Cd(0001)–1L-ZrNCl interface by ML-r2SCAN+rVV10 with HSE06 band edges (remark: this method failed a lab check) => electron barrier 0.1 eV
Ta$_3$NiC (space group No. 63), (0 1 1) surface plane by an ML model of the study of adsorption in HSE06+D4 (starting from r2SCAN's structures) => adsorption energy of H by HSE06+D4 -1.2 eV
amorphous La0.7Al0.3O1.5 on InSb by ML-r2SCAN with hybrid band edges (remark: a learned potential made the glass; this method failed a lab check) => electron barrier 3.4 eV
Ba$_5$AgIn$_4$ (space group No. 123) by ML-r²SCAN => formation energy -0.5 eV/atom